These calculated values have been blurred a little, so none is exact

approximate r2SCAN run on BN, mobile interstitial Zr, q = +2, zinc-blende finished: migration barrier (in all three dimensions) = 3.78 eV
approximate r2SCAN run on garnet Y3Al5O12, As(i) in charge state +3 finished: migration barrier (along [1 1 1]) = 1.3 eV
approximate r2SCAN run on TiO2, vacancy-assisted Cl on O sites (with V_O) with charge +3, anatase (remark: The r2SCAN search in 96 sites also met a path whose top is at only about 1.5 eV) finished: rate-limiting migration barrier (in all three dimensions) = 1.77 eV
approximate HSE06 run on GeO2, Br_i^-1, α-quartz finished: migration barrier (along [0 0 1]) = 0.44 eV
approximate HSE06 run on InGaAs2, Ru in interstitial configuration in charge state +2, ordered zinc-blende (remark: At the highest saddle the closed shell isn't the lowest electronic state; If the spin changes on the way, to 2 unpaired electrons, the barrier in r2SCAN could be as low as 0.74 eV; If the spin changes on the way, to 2 unpaired electrons, the barrier in HSE06 could be as low as 0.81 eV) finished: migration enthalpy (within the (0 0 1) plane) = 0.52 eV
approximate HSE06 run on C, vacancy-assisted As on C sites (with V_C) in the -1 charge state, diamond-cubic (remark: r2SCAN's barrier changed by -0.77 eV from the smaller supercell to the larger, so it may not be converged in the cell's size) finished: kinetic barrier to long-range diffusion (in all three dimensions) = 8.5 eV
approximate r2SCAN run on MgO [Fm-3m], mobile interstitial Cr in charge state +1, rock-salt, unpaired electrons: 5 finished: migration barrier (in all three dimensions) = 0.7 eV
approximate r2SCAN run on bcc W, vacancy-mediated vanadium diffusion on the tungsten sublattice finished: migration barrier for 3D percolation = 1.9 eV